Properties predicted by machine learning for materials that may not exist (not first-principles results).

[ML-r2SCAN meta-GGA] Co2Ni2Rh (C2/m): Drude plasma energy ħΩ_p = 5.7 eV
[ML-r2SCAN meta-GGA] Y6InS4 (Cmcm): Drude plasma energy ħΩ_p = 2.4 eV
[ML-r2SCAN+D4, from the Fermi surface] Li2SbTe7As4 (P1): average Drude plasma frequency = 2.1 eV
[ML-r2SCAN meta-GGA] Sr2GaGe (P4/m): Drude plasma energy ħΩ_p = 2.1 eV
[ML-r2SCAN meta-GGA] Sr2NiAs2 (C2/m): Drude plasma energy ħΩ_p = 2.2 eV
[ML-r2SCAN meta-GGA] Si2IrAg (Fm-3m): Drude plasma energy ħΩ_p = 5.3 eV
[ML-r2SCAN+rVV10] Ca2Bi4Au3 (I-4m2): Drude plasma energy ħΩ_p = 3.5 eV
[ML-r2SCAN meta-GGA] InPtAs2 (P21/m): Drude plasma energy ħΩ_p = 4.4 eV
[ML-r2SCAN meta-GGA] Y3FeSi4Ni5 (P3m1): Drude plasma energy ħΩ_p = 2.8 eV
[ML-r2SCAN meta-GGA] Hf2MoB6 (P6/mmm): Drude plasma energy ħΩ_p = 5.9 eV
[ML-r2SCAN meta-GGA] ordered Ga0.25Al0.75 (P63/mmc): Drude plasma energy ħΩ_p = 9.9 eV
[ML-r2SCAN meta-GGA] Zr3Ir4 (R-3): Drude plasma energy ħΩ_p = 2.6 eV
[ML-r2SCAN meta-GGA] Hf5Zr5Zn8NiIr (P4/mmm): Drude plasma energy ħΩ_p = 2.2 eV
[ML-r2SCAN meta-GGA] Mg6RhPt (Pmm2): Drude plasma energy ħΩ_p = 5.3 eV
[ML-r2SCAN meta-GGA] ZrRuGa (P-62m): Drude plasma energy ħΩ_p = 2.7 eV
[ML-r2SCAN meta-GGA] Zr3VFe8 (R3m): Drude plasma energy ħΩ_p = 3.1 eV
[ML-r2SCAN meta-GGA] Y20Mg2Ni3Rh5 (C2/m): Drude plasma energy ħΩ_p = 1.6 eV
[ML-r2SCAN meta-GGA] La3Pt7Te2 (R-3m): Drude plasma energy ħΩ_p = 2.7 eV
[ML-r2SCAN meta-GGA] Zr4GaC2 (Cmcm): Drude plasma energy ħΩ_p = 3.3 eV
[ML-r2SCAN meta-GGA] Cu5Ag6Zn (Immm): Drude plasma energy ħΩ_p = 8.3 eV
[ML-r2SCAN meta-GGA] Ba6TiBiS8 (P2/m): Drude plasma energy ħΩ_p = 1.1 eV
[ML-r2SCAN meta-GGA] Mg2Ag5Sn2AsIr (P21/c): Drude plasma energy ħΩ_p = 4.0 eV
[an ML model of the bands' velocities (r2SCAN, with PBEsol's spin-orbit correction)] Ni3Sn8Pt4Rh (P-3m1): intraband plasma energy at the r2SCAN level = 5.3 eV
[ML-r2SCAN meta-GGA] Hf6NiAl2 (P-62m): Drude plasma energy ħΩ_p = 4.0 eV